Estimates, from a fitted model

Columns: ML-estimated thermal conductivity κ [W/(m K)]; ML-estimated nanoindentation hardness [GPa]; ML-estimated Debye temperature [K]; ML-estimated melting temperature [K]
Ca3InSb3 | 1.32 2.43 232 1371
Ag3AsSe4 | 0.371 1.09 159 824
B3Co4IrO10 | 4.56 8.9 500 1591
TmAsPd | 2.34 4.57 258 1777
CaMg2O2 | 29.7 5.3 596 1788
Sm3S3Sb4 | 10.5 2.78 257 1712
CoNb2P2 | 12.4 10.6 488 2072
HgTe2 | 0.86 0.82 143 760
Cd0.8884Zn0.0468Bi0.0682Se0.9966 | 1.90 1.05 177 1328
CuI2Tl | 0.377 0.70 119 669
CuAuSCl2 | 0.71 1.03 165 615
NbS2Sb | 11.5 3.47 272 1395
K4PF9 | 0.95 1.00 273 777
Ca1.008Mg0.984Ni0.0001Fe0.0049Mn0.003C2O6 | 5.7 3.71 582 1316
CsF5Mg2 | 2.23 2.49 367 1212
Si0.9Ge0.1NiAs | 14.7 8.0 389 1163
cubic CuGe3 (Im-3) | 22.8 5.4 324 676
BaLa2Te4 | 0.91 1.81 175 1715
P2RbS6 | 1.51 1.10 186 699
Ca6Mo2S10 | 2.27 3.06 310 1639
C2MgO6Sr | 3.14 3.76 492 1340
Cs2SnTe4Zn | 0.56 1.02 128 989
CoSiTe3 | 1.78 2.39 206 998
Ni17Pb54 | 15.2 1.30 134 704